Surrogate-model predictions

1. Pnma ThSe$_{2}$(100) covered by F-43m AlSb(100): estimated r2SCAN+rVV10 work of separation 1.13 J/m²